Estimated by a model fitted to DFT

Formula, Method, Remark, Result
P63/mmc LiO(0001) on R-3 CaSnO3(0001), ML-predicted r2SCAN+rVV10, -, interface separation energy 1.6 J/m2
P4/nmm ThOS(001) deposited on P-62m SrP(10-10), ML-predicted r2SCAN+rVV10, -, interface separation energy 0.9 J/m2
R-3m Y2C(0001) deposited on F-43m GaAs(110), ML-predicted r2SCAN+rVV10, this method failed a lab check: work of separation, interface separation energy 2.1 J/m2
Ga(010) on NbN(110) (rock salt structure), ML-predicted r2SCAN+rVV10, "this method has passed no lab check, and failed one on pairs that react", work of interfacial separation per unit area 2.6 J/m2
P-31c Ti6O(0001) on Pnma PdGe(101), ML-predicted r2SCAN+rVV10, -, interface separation energy 3.8 J/m2
Pm-3m Ni3Si(100) deposited on Fm-3m Pd(100), ML-predicted r2SCAN+rVV10, -, interface separation energy 4.6 J/m2
P21/m NbSe3(10-1) deposited on Cmcm TiSi2(021), ML-predicted r2SCAN+rVV10, -, interface separation energy 0.7 J/m2
P4/mmm TiAl(110) on F-43m BeTe(100), ML-predicted r2SCAN+rVV10, this method failed a lab check: work of separation, interface separation energy 1.9 J/m2
Fm-3m Pt(100) deposited on Pbam Ru5Si3(100), ML-predicted r2SCAN+rVV10, -, interface separation energy 4.7 J/m2
P63/mmc Ho(10-11) deposited on P63/mmc Hf(0001), ML-predicted r2SCAN+rVV10, -, interface separation energy 2.9 J/m2
Ni(001) deposited on BaO-terminated BaSnO3(001), ML-predicted r2SCAN+rVV10, this method failed a lab check: a work of adhesion's change between two substrates, work of interfacial separation per unit area 1 J/m2
Pnnm CuSe2(101) deposited on Fm-3m TiC(100), ML-predicted r2SCAN+rVV10, -, interface separation energy 0.9 J/m2
Fm-3m Pt(110) deposited on Im-3m Nb(111), ML-predicted r2SCAN+rVV10, -, interface separation energy 6.4 J/m2
I4/mcm Ni2B(211) deposited on F-43m BeSe(110), ML-predicted r2SCAN+rVV10, this method failed a lab check: work of separation, interface separation energy 1.3 J/m2
Fm-3m NdTe(100) on P4/mmm TaRu(110), ML-predicted r2SCAN+rVV10, -, interface separation energy 2.2 J/m2
Pm-3m MgPd(110) deposited on Pnma Cr3C2(101), ML-predicted r2SCAN+rVV10, -, interface separation energy 3 J/m2